Estimated by a model fitted to DFT

With ML-predicted r²SCAN+rVV10, we obtain for Pm-3m CoAl(110) on an I4/mmm Pt2Si(112) substrate an interfacial work of separation of 4.22 J m⁻².
Calculations on I4/mmm In(001) on a Pm-3m NbO(100) substrate with ML-predicted r²SCAN+rVV10 yield an interfacial work of separation of 2.36 J m⁻².